ML estimates (not first-principles results).

## La3Au2Sn (P4/mmm)
ML-r²SCAN results
modulus of elasticity in tension: 51 GPa

## ZrOTe (P4/nmm)
ML-r²SCAN results
electronic polarizability αe: 10.5 Å³ per formula unit

## CaPdGe3 (I4mm)
ML-r²SCAN results
shear sound velocity: 1.92 km s⁻¹

## orthorhombic RuPdFe (Pmn2₁, orthorhombic)
ML-r²SCAN results
shear sound velocity: 2.67 km s⁻¹

## B-Y-Si-O-N glass (cation ratio B:Y:Si = 53:25:22, N/(N+O) = 0.6)
ML-r2SCAN with HSE06's shift results
remark: a learned potential made the glass; this method failed a lab check
n(633 nm): 1.944

## orthorhombic Cr₃MnB₄ (Pmm2, orthorhombic)
ML-r²SCAN results
maximum Drude plasma frequency: 2.88 eV

## C8H19ClRhN (P-1)
ML-r2SCAN+rVV10 shifted to the HSE06 gap results
refractive index n (λ = 589 nm): 1.73

## orthorhombic PtAg₂Zn₃ (Cmmm, orthorhombic)
ML-r²SCAN results
plasmonic FOM (−Re ε/Im ε) at 633 nm: 3.68

## tetragonal SrAg₂Sn₂ (I4/mmm, tetragonal), neutral Sn vacancy, Sn-rich limit
ML-r²SCAN results
change in total magnetization: 0.00 μB

## orthorhombic Sr₄Te₃PdO₁₀ (Fmmm, orthorhombic)
ML-r²SCAN results
elastic stiffness C66: 19.1 GPa

## orthorhombic TmInCd₂ (Cmcm, orthorhombic)
ML-r2SCAN+rVV10 results
modulus of elasticity in tension: 83 GPa

## orthorhombic Mg(RuF₂)₂(PF₆)₂ (Pbam, orthorhombic)
ML-r2SCAN+rVV10 shifted to the HSE06 gap results
reciprocal dispersive power: 27.8

## monoclinic Ba₂CoO₄ (P2₁/c, monoclinic)
ML-r2SCAN+U results
energy gain of the FM state over the most stable alternative spin configuration: -7 meV per magnetic atom

## tetragonal Y₄Si₂O₇S₃ (I4₁/amd, tetragonal), substitutional Cl impurity at the O site, optimal growth conditions for forming the defect
ML-r2SCAN with HSE06 band edges results
remark: further charges may be stable
defect formation energy ΔHD,q (q = -1, EF = EV): 6.22 eV

## MgTe2Au2 (Amm2)
ML-r²SCAN results
elastic stiffness C66: 15.3 GPa

## orthorhombic NdBiRh₆S₁₂ (Cmcm, orthorhombic)
ML-HSE06 results
remark: 4f levels left out
estimated direct band gap: 1.19 eV